Values estimated by a neural network (not simulated directly).

With ML-DFT-r2SCAN, we obtain for Sc3AlFe16Co3Ag [Imma] a spin polarisation of the current of 71 %.
With ML-DFT-r2SCAN, we obtain for Ba5NiAl2 [P-3m1] a spin polarisation of the current of -2 %.
With ML-DFT-r2SCAN, we obtain for Co10HfLa [I4/mmm, no. 139] a spin polarisation of the current of 60 %.
With ML-DFT-r2SCAN, we obtain for Ni2CoMg9La12 [P-62m, no. 189] a spin polarisation of the current of 1 %.
With ML-DFT-r2SCAN, we obtain for Pd8CoMo2 [C2/m, no. 12] a spin polarisation of the current of 2 %.
With ML-DFT-r2SCAN, we obtain for Ag3ZnMn2Ti10 [Fm-3m, no. 225] a spin polarisation of the current of 4 %.
With ML-DFT-r2SCAN, we obtain for PtNi3Ca2As4 [P-4m2, no. 115] a spin polarisation of the current of 16 %.
With ML-DFT-r2SCAN, we obtain for RuZnCa2O6 [P2, no. 3] a spin polarisation of the current of 100 %.
Calculations on Re3Ge [P-3, no. 147] with ML-DFT-r2SCAN yield a spin polarisation of the current of 7 %.
With ML-DFT-r2SCAN, we obtain for IrNi3Al4Ca8Ba4 [P-6m2, no. 187] a spin polarisation of the current of -4 %.
Calculations on Au4MnHf [C2/m, no. 12] with ML-DFT-r2SCAN yield a spin polarisation of the current of 12 %.
Calculations on Ru2Ni5NbUSe6 [P3, no. 143] with ML-DFT-r2SCAN yield a spin polarisation of the current of 18 %.
With ML-DFT-r2SCAN, we obtain for CoPt5Se8 [F-43m, no. 216] a spin polarisation of the current of 31 %.
With ML-r2SCAN+U, we obtain for VCr2MnO8 [Cmmm, no. 65] a spin polarisation of the current of 96 %.
With ML-DFT-r2SCAN, we obtain for Ni5IrPt6 [Immm] a spin polarisation of the current of 24 %.
With ML-DFT-r2SCAN, we obtain for ZrFeAu [Imma] a spin polarisation of the current of 26 %.
Calculations on Fe4Zn3NbSr2Ba4 [F-43m, no. 216] with ML-DFT-r2SCAN yield a spin polarisation of the current of 11 %.
With ML-DFT-r2SCAN, we obtain for Mg17Zr3TiCr2Pd45 [I4/mmm] a spin polarisation of the current of -8 %.
Calculations on Cu4Al4YBa10Ge4 [I4/mcm, no. 140] with ML-DFT-r2SCAN yield a spin polarisation of the current of 3 %.
With ML-DFT-r2SCAN, we obtain for Ir2CrTi3 [P4/mmm, no. 123] a spin polarisation of the current of -6 %.
Calculations on Nd4MgZn5Ir5Pb [Cmcm] with ML-DFT-r2SCAN (remark: 4f moments left out) yield a spin polarisation of the current of 6 %.
With ML-DFT-r2SCAN, we obtain for ScMgCoGe [F-43m] a spin polarisation of the current of 35 %.
With ML-DFT-r2SCAN, we obtain for NiAu4 [I4/mmm] a spin polarisation of the current of 36 %.
Calculations on Nb12CrO10 [I4mm, no. 107] with ML-DFT-r2SCAN yield a spin polarisation of the current of -13 %.
Calculations on AuVNb2N [P4/mmm, no. 123] with ML-DFT-r2SCAN yield a spin polarisation of the current of -14 %.
Calculations on Ti2Ni9Zn [P4/mmm] with ML-DFT-r2SCAN yield a spin polarisation of the current of -2 %.
Calculations on RhCu4Au [C2/m] with ML-DFT-r2SCAN yield a spin polarisation of the current of 22 %.
Calculations on InNiCu2 [Pmmn, no. 59] with ML-DFT-r2SCAN yield a spin polarisation of the current of 31 %.
Calculations on Co5Si3 [Im-3m] with ML-DFT-r2SCAN yield a spin polarisation of the current of 84 %.
With ML-DFT-r2SCAN, we obtain for CuLi6I8 [Fm-3m, no. 225] a spin polarisation of the current of -67 %.
Calculations on InNi4Dy7Ge12 [P4/m, no. 83] with ML-DFT-r2SCAN (remark: 4f moments left out) yield a spin polarisation of the current of 10 %.
With ML-DFT-r2SCAN, we obtain for In4Zr3Fe [P4/mmm, no. 123] a spin polarisation of the current of 11 %.